The numbers that follow are not calculations or measurements: all are machine-learned estimates of what the specified method would give. Some random noise has been added.

For the Zr interstitial bound to a single S4V defect in silicon, the interstitial binding energy (relative to the existing neutral cluster and a distant neutral interstitial, positive if bound) expected from estimated HSE06 is about 1.8 eV.
Within estimated r2SCAN+rVV10, the relaxed adhesion energy (work per area to split the interface, minimized over which surface keeps the impurity) for the W(110)/Co-ended FeSi-type CoSi(111) interface after the addition of 1.3e15 atoms/cm² of B (remark: this method has passed no lab check, and failed one on pairs that react) comes to 3.7 J/m2.
The defect-pair binding energy (all species neutral, positive for attraction) obtained with estimated HSE06 for Br at a site normally held by O as a nearest neighbour of a vacancy on the Zr sublattice in HfZrO4 is 6.70 eV.
For bixbyite-type In2O3(110) covered first with Zr at a dose of 8.3e14 cm^-2 and then with Bi(0001) (remark: this method failed a lab check: a work of adhesion's change between two substrates), the relaxed interfacial work of separation at the estimated r2SCAN+rVV10 level of theory is 1.4 J/m2.
